Surrogate-model predictions

| crystal | case | functional | binding energy (positive if they attract) (Nb_B(+2) + Zn_B(0) → Nb_B–Zn_B(+2)) [eV] |
|---|---|---|---|
| bulk hexagonal BN | first-neighbour pair formed by the Nb-on-B substitution and Zn substituting for B | ML-predicted HSE06 | 0.9 |